Estimates, from a fitted model

Columns: ML-estimated Debye temperature θ_D [kelvin]; ML-estimated thermal conductivity [W/(cm K)]; ML-estimated bulk modulus [GPa]; ML-estimated heat of formation [eV atom⁻¹]
In4W: 229, 0.069, 70, 0.06
Ce6TmSb15: 218, 0.033, 59, -0.90
InSe2: 182, 0.015, 32.2, -0.47
CsPd0.4Bi1.6: 104, 0.0057, 17.0, -0.47
BaGe2Rh2: 261, 0.24, 67, -0.78
HfRu2: 311, 0.11, 243, -0.40
InNi2Se: 235, 0.13, 92, -0.35
Mg2TiSi2Pd5: 301, 0.11, 143, -0.73
NaSr3NbGe3S9: 262, 0.0079, 40.5, -1.31
SnTe3: 149, 0.036, 27.0, -0.17
HoP2Ir3: 295, 0.12, 223, -0.90
BiPtS: 201, 0.08, 102, -0.36
Mg3Fe: 396, 0.16, 55, 0.07
Sr0.83Ca0.17PPd3: 232, 0.16, 109, -0.84
Nd3CrP5: 323, 0.051, 90, -1.27
SrSn2Ge: 204, 0.10, 43.5, -0.46
Rb3FeI5: 113, 0.0065, 11.9, -1.27
Ba5In4Tl5 [P4nc]: 149, 0.034, 30.5, -0.45
Ca3GaAs3: 304, 0.018, 51, -1.10
YCo1.8As2Rh0.2: 348, 0.13, 111, -0.78
Ce2Ga: 183, 0.035, 40.3, -0.46
BaNiAs: 231, 0.09, 64, -0.84
FeAlGe: 456, 0.12, 121, -0.22
MgMo3O9: 406, 0.034, 62, -2.15
YbAuTi4: 273, 0.046, 103, -0.25
TiNbVIr: 366, 0.22, 219, -0.50
TlAgS4: 171, 0.0066, 27.2, -0.15
KSbO2: 243, 0.020, 28.4, -1.68
SbSe: 191, 0.010, 39.8, -0.23
Er0.1Lu0.9Cu2: 234, 0.33, 93, -0.27
Nb2SnN: 338, 0.23, 188, -0.72
Na6Dy2Ni4Sb2O15: 470, 0.022, 119, -2.07